Learned estimates of DFT results (not calculations):

When a V(Cd) center in CdMgTe2 [#8] (Δμ at the growth limit of lowest defect ΔH_f) is calculated with ML-r²SCAN+rVV10 with HSE06 band edges (remark: further charges may be stable), the formation energy with Fermi level in mid gap is 1.32 eV. When a V(Ag) center in TiCdAg2Te3O [#8] (Δμ at the growth limit of lowest defect ΔH_f) is calculated with ML-r²SCAN+rVV10 with HSE06 band edges (remark: further charges may be stable), the formation energy with Fermi level in mid gap is -0.04 eV. When a S(Ge) center in CoGeS [#4] (Δμ at the growth limit of lowest defect ΔH_f) is calculated with ML-r²SCAN+rVV10 with HSE06 band edges (remark: further charges may be stable), the formation energy with Fermi level in mid gap is 0.76 eV. When As on Si's site in Ca2SiO4 [P21/c] (in the growth that favours it most) is calculated with ML-r²SCAN with HSE06 band edges (remark: further charges may be stable), the formation energy with Fermi level in mid gap is 0.85 eV. We ran ML-r²SCAN with HSE06 band edges on a C(O) center in Mo2O11P2 [#62] (Δμ at the growth limit of lowest defect ΔH_f) (remark: further charges may be stable) and found that its formation energy with Fermi level in mid gap is 4.91 eV. When a K(Ba) center in orthorhombic In2Ba2O5 (Δμ at the growth limit of lowest defect ΔH_f) is calculated with ML-r²SCAN with HSE06 band edges (remark: further charges may be stable), the formation energy with Fermi level in mid gap is 0.78 eV. When a Rb(i) center in AgRb5P2 [#166] (Δμ at the growth limit of lowest defect ΔH_f) is calculated with ML-r²SCAN+rVV10 with HSE06 band edges (remark: further charges may be stable), the formation energy with Fermi level in mid gap is 0.58 eV. We ran an ML model of the study of a defect (r²SCAN, against HSE06's band edges) on interstitial H in SiB3 [Imma] (remark: further charges may be stable) and found that its defect's formation energy in mid-gap, under the growth that favours it is 1.29 eV. When O vacancy in Sc4Hf3O12 [P-1] (in the growth that favours it most) is calculated with ML-r²SCAN with HSE06 band edges (remark: further charges may be stable), the formation energy with Fermi level in mid gap is -1.12 eV. When a Sr(Zn) center in ZnSrS2 [#62] (Δμ at the growth limit of lowest defect ΔH_f) is calculated with ML-r²SCAN with HSE06 band edges (remark: further charges may be stable), the formation energy with Fermi level in mid gap is 1.49 eV. When Ni on Ba's site in Ba3Ni2Si2N6 [P4mm] (in the growth that favours it most) is calculated with ML-r²SCAN with HSE06 band edges (remark: further charges may be stable), the formation energy with Fermi level in mid gap is 2.87 eV. We ran ML-r²SCAN+rVV10 with HSE06 band edges on a Si(S) center in MoS2 [#160] (Δμ at the growth limit of lowest defect ΔH_f) (remark: further charges may be stable) and found that its formation energy with Fermi level in mid gap is 2.04 eV. We ran ML-r²SCAN+rVV10 with HSE06 band edges on a Te(Zn) center in ZnCd3Te4 [#121] (Δμ at the growth limit of lowest defect ΔH_f) (remark: further charges may be stable) and found that its formation energy with Fermi level in mid gap is 1.51 eV. When an O(i) center in Cs2Sm2Se3O9F2 [#8] (Δμ at the growth limit of lowest defect ΔH_f) is calculated with ML-r²SCAN with HSE06 band edges (remark: further charges may be stable), the formation energy with Fermi level in mid gap is 1.19 eV. When a Mg(Ca) center in TiCa2Se4 [#13] is calculated with an ML model of the study of a defect (r²SCAN+rVV10, against HSE06's band edges, with one trapped carrier's self-interaction removed) (remark: further charges may be stable), the defect's formation energy in mid-gap, under the growth that favours it is 0.13 eV. When a Nb(Mo) center in MoSeS [#164] (Δμ at the growth limit of lowest defect ΔH_f) is calculated with ML-r²SCAN+rVV10 with HSE06 band edges (remark: further charges may be stable), the formation energy with Fermi level in mid gap is -0.33 eV. We ran ML-r²SCAN with HSE06 band edges on interstitial F in CsCdF3 [P63/mmc] (in the growth that favours it most) (remark: further charges may be stable) and found that its formation energy with Fermi level in mid gap is 0.81 eV. When a N(O) center in HfAu2MgO4 [#13] is calculated with an ML model of the study of a defect (r²SCAN, against HSE06's band edges) (remark: further charges may be stable), the defect's formation energy in mid-gap, under the growth that favours it is 3.93 eV. We ran ML-r²SCAN with HSE06 band edges on a H(i) center in SrTeO4 [#60] (Δμ at the growth limit of lowest defect ΔH_f) (remark: further charges may be stable) and found that its formation energy with Fermi level in mid gap is 0.06 eV. We ran an ML model of the study of a defect (r²SCAN, against HSE06's band edges) on Sr on O's site in SrY2O4 [P-6] (remark: further charges may be stable) and found that its defect's formation energy in mid-gap, under the growth that favours it is 2.01 eV. We ran ML-r²SCAN+rVV10 with HSE06 band edges on Ni on In's site in InSiS [P2/m] (in the growth that favours it most) (remark: further charges may be stable) and found that its formation energy with Fermi level in mid gap is 2.31 eV. We ran ML-r²SCAN+rVV10 with HSE06 band edges on a Ge(Ca) center in CdCaGe2Se4 [#10] (Δμ at the growth limit of lowest defect ΔH_f) (remark: further charges may be stable) and found that its formation energy with Fermi level in mid gap is -0.04 eV. When a Li(Cd) center in BeCd3Se4 [#215] is calculated with an ML model of the study of a defect (r²SCAN+rVV10, against HSE06's band edges, with one trapped carrier's self-interaction removed) (remark: further charges may be stable), the defect's formation energy in mid-gap, under the growth that favours it is 0.11 eV. We ran ML-r²SCAN with HSE06 band edges on Sc on Nb's site in LiNb3O8 [Cmcm] (in the growth that favours it most) (remark: further charges may be stable) and found that its formation energy with Fermi level in mid gap is 1.94 eV.